Neural-network predictions for materials that may not exist (not first-principles results).

crystal & space group & case & functional & remark & result \\
\hline
Sr$_2$BaO$_3$ & P-3m1, trigonal & lanthanum substitutional on strontium & ML-HSE06 & further charges may be stable & (0/+) charge transition level above the VBM 4.17 eV \\
SrTiF$_6$ (strontium hexafluorotitanate) & P4$_2$/mcm, tetragonal & - & ML-r2SCAN & - & shear modulus of elasticity 17.5 GPa \\